Estimates, from a fitted model

Columns: ML-estimated bandgap [electron volts]; ML-estimated bulk modulus B [GPa]; ML-estimated room-temperature thermal conductivity [W/(m K)]; ML-estimated volume per atom V₀ [Å³]
Al₅PC₃ is 2.12, 151, 11, 12.54
Ga₁.₉₆Ba₀.₀₄O₃ is 4.91, 182, 8, 10.52
Zn0.6Hg0.4Se is 1.00, 58, 1.1, 24.8
ZnW₀.₆₄S₀.₃₆O₄ is 4.18, 78, 2.0, 12.78
AsSeSn is 0.81, 34.6, 1.5, 24.9
Cmc21 AlGdSr2Te5 is 1.53, 32.9, 0.70, 32.9
Ba₂NbAuO₆ is 2.47, 124, 1.9, 14.45
Cu₁.₉₂Ag₀.₀₈S is 1.87, 80, 0.79, 15.55
CeCu₂P₂S₇ is 1.99, 41.8, 1.2, 21.0
MnO2(SN)2 is 2.72, 25.3, 3.0, 16.04
LaB₅ClO₁₁ is 6.23, 66, 3.7, 13.41
HfIN₂O₂ (P2₁/c, #14) is 2.81, 29.9, 2.6, 20.9
WSe1.88O0.12 is 1.55, 52, 20, 19.94
KB₂.₉₄Sb₀.₀₆P₂S₁₀ (I4₁/a, #88) is 3.30, 16.4, 1.8, 22.3
CaZn₀.₀₄Cu₀.₉₆SF is 3.22, 81, 1.8, 15.48
Sr₀.₁Mg₀.₉Ti₂O₅ is 3.34, 160, 4.8, 11.49